Calculated results with some random noise added

Crystal & System & Functional & +1/0 level below the conduction band minimum [eV] \\
\hline
silicon & Ag on the Si sublattice as a nearest neighbour of a single H interstitial & approximate HSE06 & 1.09 \\